Surrogate-model predictions

CaTi$_{2}$O$_{4}$ (001)/Sr$_{2}$Nb$_{5}$O$_{9}$ (001) was studied in surrogate r2SCAN+rVV10, where its ideal work of separation equals 1.56 J/m2. Within surrogate r2SCAN+rVV10, CoSn$_{2}$ (100)/PrH$_{2}$ (110) is found to have an ideal work of separation of 1.42 J/m2. Within surrogate r2SCAN+rVV10, the Cs2PtCl6(111) [Fm-3m]/GaN(111)A [F-43m] interface is found to have an ideal work of separation of 0.45 J/m2. Ir$_{3}$Si (110)/CuTe (001) was studied in surrogate r2SCAN+rVV10, where its ideal work of separation equals 1.83 J/m2.